# Predictions of a model fitted to DFT for real and hypothetical materials (not first-principles results)

compound	symmetry	system	method	remark	result
As$_{2}$IrSi$_{3}$	P1, #1	-	ML-r2SCAN meta-GGA	-	hole mass 0.48 m0
Mg-Co-W-Au compound Mg$_{3}$Co$_{3}$W$_{2}$Au$_{4}$	P4mm, #99	-	ML-r2SCAN meta-GGA	-	modulus of rigidity 53 GPa
strontium lanthanum manganese oxide Sr$_{3}$LaMn$_{2}$O$_{8}$	Amm2, #38	-	ML-HSE06 hybrid DFT	-	estimated energy band gap 0.00 eV
lead copper ruthenium oxide Pb$_{10}$CuRu$_{4}$O$_{20}$	I4/m, #87	-	ML-HSE06 hybrid DFT	-	estimated energy band gap 0.77 eV
Cmcm NiB(110) on Pnma SrIn2O4(001)	-	-	ML-r2SCAN+rVV10	this method failed a lab check	ideal work of separation (W$_{sep}$) 1.84 J/m²
La4CoAs3O15	P-3m1	temperature: 300	ML-r2SCAN meta-GGA	-	κ$_{L}$ (avg., isotopically pure, 300 K, r2SCAN-BTE) 3.16 W m-1 K-1
In$_{0.3125}$Ga$_{0.6875}$N/Al$_{0.3125}$Ga$_{0.6875}$N heterostructure, strained to GaN (0001)	-	-	ML-HSE06+SOC	this method failed a lab check	valence-band offset (first layer minus the second layer) 0.59 eV
Br$_{4}$Cl$_{3}$FeHgY$_{2}$	P$\bar{1}$, #2	-	ML-r2SCAN+rVV10	-	m$_{e}$* 11.5 m0
Co-Zn-Ga compound Co$_{3}$ZnGa$_{3}$	Ia$\bar{3}$d, #230	(100)-oriented surface	ML-RPBE	-	DFT-RPBE adsorption energy E$_{ads}$ of O -0.03 eV
amorphous Si$_{0.91}$Sr$_{0.09}$O$_{1.34}$N$_{0.38}$	-	-	an ML model of a learned potential	-	mass density 2.65 g/cm3
amorphous Zn66B22Sb12 oxide	-	-	ML-r2SCAN+rVV10	a learned potential made the glass	mass density 5.08 g/cm3
Rb3GaSb2	I-42m	-	ML-r2SCAN+rVV10	-	m$_{e}$* 0.40 m0
CsCl (cesium chloride)	Fm$\bar{3}$m, #225	(100)-oriented surface	ML-r2SCAN+rVV10	-	γ$_{surf}$ 0.18 J/m²
tetragonal MgGeAs$_{2}$ (101)/orthorhombic Ba$_{5}$Sb$_{4}$ (100) heterostructure, fit 2	-	-	ML-r2SCAN+rVV10 with HSE06 band edges	-	valence-band offset (film minus the substrate) -0.45 eV
cubic Au (110) grown on cubic Na$_{2}$S (111)	-	-	ML-r2SCAN+rVV10	this method failed a lab check	ideal work of separation (W$_{sep}$) 0.82 J/m²
AgB$_{2}$GdKLiO$_{6}$	P2$_{1}$/c, #14	-	ML-HSE06 hybrid DFT	-	heat of formation -2.38 eV/atom
monolayer MoSe2 on Pd(111)	-	-	ML-r2SCAN+rVV10	-	unrelaxed work of separation W$_{sep}$ 1.32 J/m²
NbB (111) covered by Re (0001)	-	-	ML-r2SCAN+rVV10	this method failed a lab check	separation work 5.08 J/m²
In$_{0.25}$Al$_{0.75}$As/In$_{0.3125}$Al$_{0.6875}$As$_{0.875}$P$_{0.125}$ heterostructure, strained to In$_{0.75}$Al$_{0.25}$P (110)	-	-	ML-HSE06+SOC	this method failed a lab check	conduction-band offset (second layer minus the first layer) -0.02 eV
Al$_{2}$CNNb$_{4}$	P$\bar{3}$m1, #164	-	ML-r2SCAN meta-GGA	-	heat of formation -0.72 eV/atom
Sc2Ti8Si13B6	C2/m	(010) surface	ML-r2SCAN meta-GGA	-	γ$_{surf}$ 1.96 J/m²
cesium beryllium titanium oxide Cs$_{2}$BeTiO$_{4}$	F$\bar{4}$3m, #216	-	ML-HSE06 hybrid DFT	-	estimated energy band gap 5.90 eV
1T-TaS$_{2}$ contact to 1L-ZrS$_{2}$	-	-	ML-r2SCAN+rVV10 with HSE06 band edges	this method failed a lab check	barrier height Φ$_{Bn}$ 0.35 eV
Ba-Ni-Ir compound Ba$_{6}$NiIr	P$\bar{3}$1c, #163	Ba diffusion via vacancies, path: the easiest	ML-r2SCAN on a learned potential's paths	-	diffusion barrier 0.50 eV